Estimates for ideal, clean interfaces

Task: estimate the ML-predicted r2SCAN+rVV10 result for I4/mcm Hf2Si(001) on R-3m KErTe2(10-14) (remark: this method failed a lab check: work of separation).
Answer: work of separation 1.64 J/m^2

Q: What does ML-predicted r2SCAN+rVV10 give for Pm-3n Nb3Sn(100) on P63/mcm Hf5Ge3(10-10)?
A: The work of separation is 3.74 J/m^2.

Task: estimate the ML-predicted r2SCAN+rVV10 result for a ThN(111)/Cu(111) junction.
Answer: work of separation 3.26 J/m^2

Q: What does ML-predicted r2SCAN+rVV10 give for a hexagonal C(0001)/InOF(100) junction (remark: this method failed a lab check: work of separation)?
A: The work of separation is 0.28 J/m^2.

Task: estimate the ML-predicted r2SCAN+rVV10 result for an Ir$_{2}$P(110)/Mg$_{2}$Ge(110) junction (remark: this method failed a lab check: work of separation).
Answer: work of separation 2.74 J/m^2

Task: estimate the ML-predicted r2SCAN+rVV10 result for a CuInTe$_{2}$(001)/ZnIn$_{2}$Te$_{4}$(100) junction.
Answer: work of separation 1.28 J/m^2

Q: What does ML-predicted r2SCAN+rVV10 give for CuPd(110) in contact with BeO(11$\bar{2}$0) (remark: this method failed a lab check: a work of adhesion's change between two substrates)?
A: The work of separation is 0.88 J/m^2.

Q: What does ML-predicted r2SCAN+rVV10 give for a TaN(10$\bar{1}$0) (P$\bar{6}$m2)/K$_{2}$PtS$_{2}$(011) junction (remark: this method failed a lab check: work of separation)?
A: The work of separation is 0.56 J/m^2.

Task: estimate the ML-predicted r2SCAN+rVV10 result for a LaGa$_{2}$(10$\bar{1}$1)/NbFeSb(110) junction (remark: this method failed a lab check: work of separation).
Answer: work of separation 2.61 J/m^2

Q: What does ML-predicted r2SCAN+rVV10 give for a CoCr$_{2}$O$_{4}$(100)/LiRhO$_{2}$(10$\bar{1}$4) junction?
A: The work of separation is 1.68 J/m^2.

Task: estimate the ML-predicted r2SCAN+rVV10 result for a NiAs(10$\bar{1}$1)/HfTe$_{5}$(021) junction.
Answer: work of separation 0.96 J/m^2

Q: What does ML-predicted r2SCAN+rVV10 give for Cu(001) on C(111) (diamond structure) (remark: this method failed its lab check)?
A: The work of separation is 1.56 J/m^2.

Task: estimate the ML-predicted r2SCAN+rVV10 result for a Ti$_{2}$Se(010)/NbAs(101) junction.
Answer: work of separation 3.45 J/m^2

Task: estimate the ML-predicted r2SCAN+rVV10 result for a Ti$_{3}$AlN(100)/YPtSb(100) junction (remark: this method failed a lab check: work of separation).
Answer: work of separation 2.42 J/m^2

Q: What does ML-predicted r2SCAN+rVV10 give for a NiO(100)/BaSe(100) junction?
A: The work of separation is 0.63 J/m^2.

Task: estimate the ML-predicted r2SCAN+rVV10 result for a MnIr(110)/WTe$_{2}$(001) junction.
Answer: work of separation 1.36 J/m^2